Values estimated by a neural network for real and hypothetical materials (not calculations).

Compound, Method, Interface energy [J/m²]
Ge(110)–Gd3Si5 interface, ML-DFT (r2SCAN), -0.03
6H-SiC(000-1)–TiC interface, ML-DFT (r2SCAN), 1.07
O-terminated diamond(001)–VRh3 interface, ML-DFT (r2SCAN), -1.76
Re on c-BN(110), ML-DFT (r2SCAN), 4.22
ZnSe(001)–Mo3Ga interface, ML-DFT (r2SCAN), 1.55
6H-SiC(000-1)–Ir interface, ML-DFT (r2SCAN), 0.33
ZnO(000-1)–Er interface, ML-DFT (r2SCAN), -7.10
Ge(001)–NbZn3 interface, ML-DFT (r2SCAN), 0.98
Mn5Si3 on Si(110), ML-DFT (r2SCAN), 2.64
In2AsP(110)–IrGe interface, ML-DFT (r2SCAN), 0.80
InAlAs2(110)–Mo3Si interface, ML-DFT (r2SCAN), 1.63
Ge(001)–TiC interface, ML-DFT (r2SCAN), 0.96
4H-SiC(0001)–NiGe interface, ML-DFT (r2SCAN), 1.70
ErH2 on SiGe(001), ML-DFT (r2SCAN), 0.40
AlGaSb2(110)–TaPd2 interface, ML-DFT (r2SCAN), 0.18
CdZnTe2(001)–ZrGa2 interface, ML-DFT (r2SCAN), 0.62